Surrogate-model predictions

{"compound": "garnet Y3Al5O12", "space_group": "Ia-3d", "system": "N_i diffusion, q = -3", "method": "estimated r2SCAN", "migration barrier [eV]": 1.48}
{"compound": "4H-silicon carbide", "space_group": "P6_3mc", "system": "Be_i diffusion, q = 0", "method": "estimated r2SCAN", "migration barrier [eV]": 1.74}
{"compound": "β-silicon nitride", "space_group": "P6_3/m", "system": "Ge_i diffusion, q = +1", "method": "estimated r2SCAN", "migration barrier [eV]": 0.11}
{"compound": "zinc-blende boron arsenide", "space_group": "F-43m", "system": "boron-vacancy-assisted migration of boron-site silver, q = -1", "method": "ML-r2SCAN", "migration barrier [eV]": 3.63}
{"compound": "fluorite-type calcium fluoride", "space_group": "Fm-3m", "system": "calcium-vacancy-assisted migration of calcium-site niobium, q = -2", "method": "ML-HSE06", "migration barrier [eV]": 2.42}
{"compound": "bulk 2H-tungsten diselenide", "space_group": "P6_3/mmc", "system": "Sb_i diffusion, q = +1", "method": "ML-estimated r2SCAN", "migration barrier [eV]": 1.11}
{"compound": "Ga2O3", "space_group": "C2/m", "system": "As migration by the interstitial mechanism, β-phase, charge +1", "method": "surrogate r2SCAN", "migration barrier [eV]": 0.54}
{"compound": "orthorhombic disilicon dinitride oxide", "space_group": "Cmc2_1", "system": "Ta_i diffusion, q = +1", "method": "ML-estimated r2SCAN", "migration barrier [eV]": 0.96}
{"compound": "wurtzite beryllia", "space_group": "P6_3mc", "system": "beryllium-vacancy-assisted migration of beryllium-site hafnium, q = 0", "method": "ML-predicted HSE06", "migration barrier [eV]": 2.43}
{"compound": "AlAs", "space_group": "F-43m", "system": "Si migration by the interstitial mechanism, zinc-blende, charge 0", "method": "estimated r2SCAN", "migration barrier [eV]": 0.92}
{"compound": "CdTe (cadmium telluride)", "system": "Cr_i diffusion, q = +1", "method": "ML-r2SCAN", "migration barrier [eV]": 0.45}
{"compound": "rutile germania", "space_group": "P4_2/mnm", "system": "Nb_i diffusion, q = +2", "method": "surrogate r2SCAN", "migration barrier [eV]": 1.84}
{"compound": "rhombohedral yttrium oxyfluoride", "space_group": "R-3m", "system": "yttrium-vacancy-assisted migration of yttrium-site rhenium, q = +1", "method": "estimated r2SCAN", "migration barrier [eV]": 3.64}
{"compound": "ZnTe (zinc telluride)", "system": "Al_i diffusion, q = -1", "method": "ML-estimated r2SCAN", "migration barrier [eV]": 0.95}
{"compound": "La2O3", "space_group": "P-3m1", "system": "Cd migration by the interstitial mechanism, hexagonal, charge 0", "method": "estimated HSE06", "migration barrier [eV]": 0.7}
{"compound": "ZnSe (zinc(II) selenide)", "system": "C_i diffusion, q = -1", "method": "surrogate HSE06", "migration barrier [eV]": 0.96}